# Approximate values from a learned model for real and hypothetical materials

We ran ML-r2SCAN on Sc3ZrN (C2/m, No. 12) and found that its modulus of elasticity in shear is 52 GPa.
When Li6Ni3PO4F13 (P4/nmm, No. 129) is calculated with ML-r2SCAN+rVV10, the predicted electronic band gap is 0.78 eV.
When the cubic BAs(110)/cubic PbS(110) interface, lattice match 3 is calculated with ML-r2SCAN+rVV10 with HSE06 band edges, the valence band discontinuity ΔE_v (positive if higher in BAs) is 0.28 eV.
We ran ML-r2SCAN+rVV10 on single-layer α-In2Se3 (tetrahedral In down) supported on RuO2(110) and found that its ideal work of separation (unrelaxed) is 0.40 J m-2.
We ran ML-r2SCAN on ZnO(000-1) contacted by VGe2 and found that its interfacial energy is 0.92 J m-2.
When non-crystalline Ge-S-Si-Te (31 at.% S, 23 at.% Si and 10 at.% Te, balance Ge) is calculated with ML-r2SCAN+D3 (remark: a learned potential made the glass), the energy of formation (E_form) is -0.12 eV/atom.
When non-crystalline aluminum silicon lanthanum oxide (Al0.59Si0.25La0.16O1.625) is calculated with ML-HSE06 (remark: a learned potential made the glass), the predicted electronic gap counting tail states is 5.50 eV.
We ran ML-r2SCAN on the Mn2PdN(11-20) surface (P3m1, No. 156) and found that its vacuum work function is 3.98 eV.
We ran ML-HSE06 on non-crystalline TiSiON (22.4 at.% Ti, 13.1 at.% Si, 51.6 at.% O and 12.9 at.% N) (remark: a learned potential made the glass) and found that its predicted electronic gap counting tail states is 3.10 eV.
When the orthorhombic Rh2S3(100)/cubic GaP(110) interface is calculated with ML-r2SCAN+rVV10 with HSE06 band edges, the valence band discontinuity ΔE_v (positive if higher in Rh2S3) is 0.27 eV.
We ran ML-r2SCAN+rVV10 with HSE06 band edges on the α-CdP2(100)/tetragonal CdZnTe2(100) [zincblende (110)] interface and found that its valence band discontinuity ΔE_v (positive if higher in CdP2) is -0.08 eV.
When La5PdTe4 (I4/m, No. 87) is calculated with ML-r2SCAN, the predicted electronic band gap is 0.00 eV.
When NiPt2Si4 (R-3m, No. 166) is calculated with ML-r2SCAN, the bulk modulus K is 180 GPa.
We ran ML-r2SCAN on BaO (P63/mmc) and found that its high-frequency dielectric constant is 3.98.
We ran ML-r2SCAN+rVV10 on the Sr7Ca6Bi8Sb2(010) surface (P21/c, No. 14) and found that its ionization potential (IP) is 3.31 eV.
When non-crystalline Nb-Bi-O (cation ratio Nb:Bi = 89:11) is calculated with ML-r2SCAN+rVV10 (remark: a learned potential made the glass), the mass per unit volume is 4.62 g cm⁻³.